Rough figures, taken from calculations and perturbed at random.

Going by approximate HSE06, the (2+/1+) thermodynamic transition level below the conduction band edge for the chlorine–fluorine complex (Cl_S–F_S) in 2H-MoS2 (remark: Cl_S–F_S(+2) has its parts in two layers) should be about 0.8 eV.
For phosphorus interstitial migration in Si2N2O (Cmc2_1, no. 36, orthorhombic, q=+1), approximate r²SCAN gives the Em in the (1 0 0) plane (upper bound) as 2.90 eV.
The approximate HSE06 + spin-orbit coupling number for the shift in the Schottky barrier for electrons of an amorphous Ti0.62(Si,Ge)0.38 contact to Si0.5Ge0.5 with As substituting for Si in the film (site 1 of sample 3, neighbours: 4 Ti, 3 Ge) is 0.03 eV.
The predicted segregation energy from bulk In0.5Al0.5P for Mn substituting for Al, Ga or In at the In0.5Al0.5P/In0.5Ga0.5P(001) interface (1.55×10¹⁴ per cm²), using approximate HSE06, is about 0.00 eV.
Our approximate HSE06 estimate of the binding energy Eb (EF at the CBM, isolated defects minus complex) for the sulfur–yttrium complex (S_N–Y_Al) in AlN is -0.1 eV.
Based on approximate HSE06, the energy change on moving the impurity from the interior of InP to the interior of In0.5Al0.5As for magnesium sitting on aluminum or indium sites where the In0.5Al0.5As layer meets the underlying InP(001) (1.43×10¹⁴ per cm²) is estimated at about -0.12 eV.
Method: approximate HSE06; property: maximum E_saddle among steps that move the dopant; structure: vacancy-assisted diffusion of substitutional tungsten on hafnium sites in HfO2 (Pca2_1, no. 29, polar orthorhombic, q=-2); value: 2.61 eV.
The maximum E_saddle among steps that move the dopant that approximate r²SCAN assigns to vacancy-assisted diffusion of substitutional carbon on oxygen sites in TiO2 (I4_1/amd, no. 141, anatase, q=0) is 1.37 eV.
Result for a Σ3(112) grain boundary in Mo with S for its roomy atom and S for its tight atom, approximate LDA (VASP, on a learned potential's structure, mesh ang: 32) level, GB segregation energy E_seg per defect: -0.9 eV.
In this work, the migration barrier ΔEm in all three dimensions (upper limit) for In migration by the interstitial mechanism in AlN (P63mc, wurtzite, charge +1) (remark: r2SCAN's barrier changed by +0.47 eV from the smaller supercell to the larger, so it may not be converged in the cell's size) at the approximate r²SCAN level is 1.48 eV.
Approximate HSE06 | Li on Al's site next to Zn on Al's site in wurtzite AlN (P63mc) | (1-/2-) thermodynamic transition level above the valence band edge | about 1.71 eV
Applied to a TeO2/HfS3 heterobilayer (remark: this method failed a lab check: barrier for holes), approximate r2SCAN+rVV10 with HSE06 band edges gives the hole barrier from HfS3 into TeO2 as about -0.23 eV.
The approximate HSE06 result for the binding energy Eb (EF at midgap, isolated defects minus complex) of the vacancy–hydrogen complex (V_Al–H_i) in corundum (Al2O3) (remark: v_Al can rearrange into a lower defect) is 2.90 eV.
